ML estimates for known or invented materials:

* orthorhombic Be₂GeON₂ [Cmc2₁]: ML-r2SCAN maximum phonon gap width Δω_max 9 cm-1
* monoclinic Bi₂In₂Te₄O₁₁ [P2]: ML-r2SCAN maximum phonon gap width Δω_max 54 cm-1
* triclinic WTl₂Mg₃S₂Cl₁₀ [P1̄]: ML-r²SCAN+rVV10 maximum phonon gap width Δω_max 50 cm-1
* orthorhombic MgAg₂O₄ [Fmmm]: ML-r2SCAN maximum phonon gap width Δω_max 36 cm-1
* orthorhombic Ga₂Ra₂O₅ [Ima2]: ML-r²SCAN+U maximum phonon gap width Δω_max 17 cm-1
* monoclinic BaOsP₂O₈ [P2₁]: ML-r²SCAN+U maximum phonon gap width Δω_max 181 cm-1
* tetragonal V₂ZnK₂O₇ [P4₂/mnm]: ML-r2SCAN maximum phonon gap width Δω_max 221 cm-1
* hexagonal CoFeB [P6̄2m]: ML-r2SCAN maximum phonon gap width Δω_max 94 cm-1
* tetragonal Au₂CdO₄ [I4₁/amd]: ML-r2SCAN maximum phonon gap width Δω_max 124 cm-1
* orthorhombic AlCu₅ [Cmmm]: ML-r2SCAN maximum phonon gap width Δω_max 26 cm-1
* orthorhombic AlAuTe₂ [Ibam]: ML-r²SCAN+rVV10 maximum phonon gap width Δω_max 78 cm-1
* monoclinic Bi₂NaKSe₄ [P2/m]: ML-r²SCAN+rVV10 maximum phonon gap width Δω_max 0 cm-1
* KCuCdS2 [P2/c]: ML-r²SCAN+rVV10 maximum phonon gap width Δω_max 57 cm-1
* Li6WO6 [R-3]: ML-r2SCAN maximum phonon gap width Δω_max 33 cm-1
* Ca2PdPb4 [Cmcm]: ML-r2SCAN maximum phonon gap width Δω_max 9 cm-1
* hexagonal PtLaP [P6₃/mmc]: ML-r2SCAN maximum phonon gap width Δω_max 83 cm-1